monoclinic Ti$_{3}$NbGe$_{3}$Mo$_{2}$ (space group No. 12) | ML-r²SCAN | C33: 298 GPa
tetragonal MgNi$_{3}$O$_{4}$ (space group No. 123) | ML-r²SCAN+U | C33: 351 GPa
orthorhombic Li$_{2}$MnFeCoO$_{5}$ (space group No. 61) | ML-r²SCAN+U | C33: 206 GPa
Pt2NiAs2 (space group P63/mmc) | ML-r²SCAN | C33: 248 GPa
tetragonal Zr$_{5}$Cu$_{3}$ (space group No. 123) | ML-r²SCAN | C33: 147 GPa
BaNd2Ti3O10 (space group Cmcm) | ML-r²SCAN | C33: 231 GPa
orthorhombic WPdAu (space group No. 63) | ML-r²SCAN | C33: 325 GPa
orthorhombic Bi$_{4}$Te$_{5}$S (space group No. 42) | ML-r²SCAN+rVV10 | C33: 39 GPa
monoclinic Er$_{5}$VC$_{3}$ (space group No. 12) | ML-r²SCAN | C33: 154 GPa
orthorhombic RuRh$_{3}$Al$_{4}$ (space group No. 47) | ML-r²SCAN | C33: 381 GPa
tetragonal Li$_{4}$Sn (space group No. 87) | ML-r²SCAN | C33: 56 GPa
Ba2SrMn3F12 (space group R-3m) | ML-r²SCAN | C33: 86 GPa
monoclinic MgNb$_{2}$S$_{6}$ (space group No. 12) | ML-r²SCAN+rVV10 | C33: 119 GPa
TaAl7Co7B9 (space group Fdd2) | ML-r²SCAN | C33: 403 GPa
rhombohedral Ag$_{3}$AuF$_{8}$ (space group No. 166) | ML-r²SCAN | C33: 94 GPa
orthorhombic Sc$_{9}$PSe$_{10}$S$_{3}$ (space group No. 47) | ML-r²SCAN+rVV10 | C33: 111 GPa
LaSeO4F (space group C2/m) | ML-r²SCAN | C33: 121 GPa
tetragonal Ba$_{2}$BiSb$_{2}$ (space group No. 127) | ML-r²SCAN+rVV10 | C33: 66 GPa
orthorhombic La$_{3}$Ni$_{2}$Al$_{3}$ (space group No. 63) | ML-r²SCAN | C33: 82 GPa
Ba4NdTa2Ti2O12 (space group R3m) | ML-r²SCAN+U | C33: 259 GPa
tetragonal TmYAu$_{2}$ (space group No. 123) | ML-r²SCAN | C33: 149 GPa
Hf2Ni3 (space group Fdd2) | ML-r²SCAN | C33: 243 GPa
orthorhombic CsHgInF$_{6}$ (space group No. 74) | ML-r²SCAN | C33: 68 GPa
monoclinic FrBiSe$_{2}$ (space group No. 14) | ML-r²SCAN+rVV10 | C33: 35 GPa
CaAlSn5 (space group P-6m2) | ML-r²SCAN | C33: 61 GPa
tetragonal Rh$_{5}$Ga$_{4}$Sb (space group No. 123) | ML-r²SCAN | C33: 252 GPa
MgSrGeS4 (space group P21/m) | ML-r²SCAN+rVV10 | C33: 80 GPa
rhombohedral Mg$_{6}$Al$_{18}$Si$_{12}$NiPt$_{2}$ (space group No. 166) | ML-r²SCAN | C33: 163 GPa
C14H14CdCl2La2S4 (space group P-1) | ML-r²SCAN+rVV10 | C33: 35 GPa
orthorhombic La$_{3}$Fe$_{2}$Pb$_{7}$ (space group No. 65) | ML-r²SCAN | C33: 87 GPa
monoclinic La$_{2}$Hf$_{6}$ScV$_{4}$N$_{3}$ (space group No. 6) | ML-r²SCAN | C33: 191 GPa
SrC2O4·H2O (space group P-1) | ML-r²SCAN | C33: 74 GPa